orthorhombic Bi2Y3Te (Immm); ML-DFT (r2SCAN); bulk resistivity at room temperature 24 μΩ·cm
Fe2PtAl (F-43m); ML-DFT (r2SCAN); bulk resistivity at room temperature 9 μΩ·cm
orthorhombic In5Au3Ti2 (Cmc2_1); ML-DFT (r2SCAN); bulk resistivity at room temperature 82 μΩ·cm
orthorhombic Ga2Lu (Cmmm); ML-PBEsol+SOC; bulk resistivity at room temperature 24 μΩ·cm
orthorhombic Sc7Te (Cmcm); ML-DFT (r2SCAN); bulk resistivity at room temperature 123 μΩ·cm
orthorhombic Zn13V (Pmma); ML-DFT (PBEsol); bulk resistivity at room temperature 28 μΩ·cm
monoclinic Zn6PtMg2 (C2/m); ML-DFT (r2SCAN); bulk resistivity at room temperature 13 μΩ·cm
trigonal Cu2VAl5TiHf2 (P3); ML-DFT (r2SCAN); bulk resistivity at room temperature 57 μΩ·cm
Ti3V7Si42Mo14Au (R3m); ML-DFT (r2SCAN); bulk resistivity at room temperature 66 μΩ·cm
hexagonal Ni3Tb2Si (P6_3/mmc); ML-DFT (r2SCAN); bulk resistivity at room temperature 41 μΩ·cm
orthorhombic Sn6NiSc2 (Amm2); ML-DFT (r2SCAN); bulk resistivity at room temperature 28 μΩ·cm
Zr2AgGe2 (P4/mbm); ML-DFT (r2SCAN); bulk resistivity at room temperature 56 μΩ·cm